# Output of a DFT surrogate for materials that may not exist

Within ML-DD-RSH-CAM, the H_i defect in monoclinic AsON (#14) (remark: further charges may be stable) is found to have a (0/+) donor level above the valence band of 3.39 eV. Within ML-r2SCAN+rVV10, orthorhombic KLiThS3 (#63) is found to have an average electron effective mass of 1.04 mₑ. Within ML-r²SCAN, monoclinic PaTiO4 (#10) is found to have a formation energy from the elements of -3.57 eV/atom. Si0.65625Ge0.34375/Si0.3125Ge0.6875 on Si0.375Ge0.625(001) was studied in ML-HSE06 + spin-orbit coupling (remark: this method failed a lab check), where its conduction-band edge of Si0.3125Ge0.6875 above that of Si0.65625Ge0.34375 equals 0.33 eV. A (011) slab of triclinic AlV12Ga4Se3 (#1) was studied in ML-r²SCAN, where its work function φ equals 4.08 eV. Ge14H13BrClSe3O3 (P-1) was studied in ML-r2SCAN+rVV10, where its average electron effective mass equals 1.35 mₑ. SrMg4Cd3Sb4As12 (P1) was studied in ML-r²SCAN, where its average lattice thermal conductivity κL at room temperature without isotope scattering (Boltzmann transport equation, r2SCAN) equals 1.82 W m-1 K-1. Within ML-r2SCAN+rVV10, Pbcn GaVO4(010) on F-43m InSb(110) (remark: this method failed a lab check) is found to have a work of separation W_sep of 0.47 J m-2. A (10-13) slab of trigonal La2Cu2In3 (#164) was studied in ML-r²SCAN, where its work function φ equals 3.45 eV. Within ML-r²SCAN, triclinic BaSrH2F2 (#1) (temp. 300 K) is found to have a monoisotopic lattice thermal conductivity of 3.7 W m-1 K-1. Within ML-r²SCAN, a neutral Ca vacancy in SrCa3ScMn2SbO12 (P21) (Ca-rich) is found to have a defect formation enthalpy ΔHf of 9.74 eV. cubic ScNi4Ge (#216) was studied in ML-r²SCAN, where its average linear thermal expansion coefficient at room temperature equals 13.9 ×10⁻⁶ K⁻¹. The neutral v_B defect in cubic Zn3Ni20B6 (#225) (under boron-rich conditions) was studied in ML-r²SCAN, where its defect formation enthalpy ΔHf equals 1.99 eV. hexagonal Ti3Ni3Ge2Si (#189) was studied in ML-r²SCAN, where its formation energy from the elements equals -0.73 eV/atom. The O_i defect in orthorhombic TiO(CO3) (#74) was studied in ML-r2SCAN with HSE06 band edges (remark: further charges may be stable), where its (0/+) donor level above the valence band equals 1.62 eV. Within ML-r²SCAN, orthorhombic LaMgIn12Cu4Ir4 (#38) is found to have a plasma frequency ωp of 3.33 eV.